# Neural-network predictions

Compound & Symmetry & Case & Method & Remark & Result \\
\hline
Ta$_4$Ga$_2$C & Pbam, No. 55 & - & ML-r2SCAN & - & bulk modulus 202 GPa \\
Mo2SeS3 & P3m1 & Mn on Mo's site & ML-r²SCAN+rVV10 with HSE06 band edges & further charges may be stable & transition level above valence band (0/-1) 0.85 eV \\
Zn$_3$Sn on amorphous Al$_2$O$_3$ & - & - & ML-r2SCAN & a learned potential made the glass & unrelaxed work of separation 0.60 J/m² \\
C18H12Y2O4 & P-1 & - & ML-r²SCAN+rVV10 & - & energy of formation -0.48 eV per atom \\
melt-quenched amorphous MgTaO$_x$ (Mg:Ta = 84:16) & - & - & ML-r²SCAN with HSE06's shift & a learned potential made the glass; this method failed a lab check & predicted Tauc gap 4.94 eV \\
CdSe/Cd0.8125Mg0.1875Se on GaSb(110) & - & - & ML-HSE06 + SOC & this method failed a lab check & hole barrier from the first layer into the second 0.14 eV \\
Hf$_3$SiO$_8$ & I$\bar{4}$2m, No. 121 & Va$_{Hf}$ center & ML-HSE06 & further charges may be stable & transition level above valence band (0/-1) 1.61 eV \\
PdGaSe & Cmmm, No. 65 & - & ML-r2SCAN & - & resistivity at 300 K 47 μΩ cm \\
Sr$_3$Mg$_2$Si$_5$IrPt$_3$(102) & P4/mmm, No. 123 & - & ML-r2SCAN & - & work function 3.53 eV \\
amorphous SiO$_2$/HfO$_2$ with a mixed-oxide dipole layer (50% In, 50% P) & - & - & ML-r2SCAN & a learned potential made the glass; this method failed a lab check; the HfO2 is largely crystalline & threshold shift -0.257 V \\
KGaHgAs6 & C2/c & - & ML-r2SCAN & - & mean lattice thermal conductivity with one isotope of each element at 300 K by the Boltzmann equation in r2SCAN 1.04 W/(m K) \\
crystalline PdRe on amorphous HfO$_2$ & - & - & ML-r2SCAN & a learned potential made the glass; this method failed a lab check & effective work function 4.57 eV \\
R-3 ScCl3(0001) on R-3c InF3(01-12) & - & - & ML-r²SCAN+rVV10 with HSE06 band edges & - & valence offset (film less substrate) 2.40 eV \\
Nb$_5$B$_2$As(001) & I4/mcm, No. 140 & - & ML-RPBE & - & adsorption energy of H by RPBE -0.97 eV \\
beta-NaFeO2-type LISe(110) & - & - & ML-r2SCAN & - & surface energy 0.43 J/m² \\
orthorhombic W$_2$C (101)/tetragonal CuAlSe$_2$ (110) stack & - & - & ML-r²SCAN+rVV10 & this method failed a lab check & work of separation 2.28 J/m² \\